Values estimated by a neural network (not simulated directly).

compound; symmetry; case; functional; remark; result
amorphous Zn76Si13Se11 oxide; -; -; ML-r2SCAN+rVV10; a learned potential made the glass; E 81 GPa
AgHg3; P63/mmc; (10-11) surface; ML-r2SCAN meta-GGA; -; work function Φ 4.31 eV
PbCuScBa3; P1; -; ML-r2SCAN+rVV10; -; estimated energy band gap 0.00 eV
AuHf4Si4(401) slab; #12; -; ML-r2SCAN meta-GGA; -; surface energy σ 1.79 J m⁻²
Al2GaP3; #9; phosphorus interstitial (P_i); ML-r2SCAN+rVV10 with HSE06 band edges; further charges may be stable; (0/−) acceptor level above the valence band 1.31 eV
P63/mmc Er(10-10) on P-3m1 Pr2O2S(0001); -; -; ML-r2SCAN+rVV10 with HSE06 band edges; "this method failed a lab check; 4f levels left out"; electron barrier height 0.51 eV
Sn0.63Ge0.31Al0.06O1.97 glass; -; -; ML-r2SCAN+rVV10; a learned potential made the glass; density ρ 5.74 g/cm³
NbYO4; #15; nitrogen-on-oxygen substitution (N_O); ML-r2SCAN with HSE06 band edges; further charges may be stable; (0/−) acceptor level above the valence band 1.85 eV
Re2PtO6; #60; -; ML-r2SCAN meta-GGA; -; enthalpy of formation -1.35 eV/atom
amorphous Al79Zr18Nb3 oxide; -; -; ML-r2SCAN+rVV10; a learned potential made the glass; density ρ 3.78 g/cm³
Al2In4La3; #12; neutral indium vacancy (V_In), In-rich; ML-r2SCAN meta-GGA; -; energy of formation 1.62 eV
In0.8125Ga0.1875As/Zn0.3125Cd0.1875Mg0.5Se on InP(001); -; -; ML-HSE06 + spin-orbit coupling; this method failed a lab check; conduction band step from In0.8125Ga0.1875As to Zn0.3125Cd0.1875Mg0.5Se 0.82 eV
In2Te3 (2L); -; -; ML-r2SCAN+rVV10; this method failed a lab check; separation energy per unit area 0.263 J m⁻²
V8Ta4C7N; #146; -; ML-r2SCAN meta-GGA; -; electrical resistivity at 300 K 39.7 μΩ cm
Pt5Se4 (001) [P21/c]/magnesium tetraboride (100) [Pnma] Schottky contact; -; -; ML-r2SCAN+rVV10 with HSE06 band edges; this method failed a lab check; electron barrier height 1.25 eV
Ba2UO2(VO4)2; P-1; neutral O vacancy, O-rich; ML-r2SCAN meta-GGA; -; energy of formation 3.46 eV
In5Rh2Zr2Sc2; #55; -; ML-r2SCAN meta-GGA; -; enthalpy of formation -0.65 eV/atom
Zr0.64Ti0.16Fe0.16Ni0.04 glass; -; -; ML-r2SCAN meta-GGA; a learned potential made the glass; density ρ 6.51 g/cm³
NiH6C4O6; #14; neutral oxygen vacancy (V_O), O-rich; ML-r2SCAN meta-GGA; -; energy of formation 3.74 eV
CuBSe2 (110) [I-42d] on iron diselenide (001) [Pnnm]; -; -; ML-r2SCAN+rVV10; this method failed a lab check; work of separation per unit area 0.68 J m⁻²
PrSbS3; #33; at 300 K; ML-r2SCAN meta-GGA; -; lattice contribution to thermal conductivity in the isotopically pure limit 1.09 W/m·K
Hf in Al at 600 K; -; -; ML-r2SCAN meta-GGA; -; grain-boundary segregation free energy ΔG_seg -0.33 eV
CsSc2Zr4N7; P-6m2; -; ML-r2SCAN+rVV10; -; enthalpy of formation -1.87 eV/atom
ZnSiN2; #33; neodymium-on-zinc substitution (Nd_Zn), in the growth that favours it most; ML-r2SCAN with HSE06 band edges; further charges may be stable; defect formation energy with EF halfway between the VBM and CBM 2.47 eV
MoGa2O5; #14; -; ML-r2SCAN meta-GGA; without LO-TO splitting; highest phonon wavenumber at q = 0 (without LO–TO splitting) 800 cm^-1
Ag2Ba; #123; -; ML-r2SCAN meta-GGA; -; ħω_p 3.95 eV
Pt6RuMoSc8; #141; -; ML-r2SCAN meta-GGA; -; ħω_p 4.23 eV
AlSrH5; #57; -; ML-r2SCAN meta-GGA; without LO-TO splitting; highest phonon wavenumber at q = 0 (without LO–TO splitting) 1801 cm^-1
Ti2Ta7YO18; #18; -; ML-r2SCAN+U; -; hole eff. mass 5.8 mₑ
NbLi3Se2S2; #35; niobium-on-lithium antisite (Nb_Li); ML-r2SCAN with HSE06 band edges; further charges may be stable; (+/0) donor level above the valence band 1.69 eV
PdZr2Hf; #63; -; ML-r2SCAN meta-GGA; -; incompressibility 116 GPa
TiF4(010) slab; #14; from the bulk band edges; ML-r2SCAN meta-GGA; -; VBM depth below vacuum 11.17 eV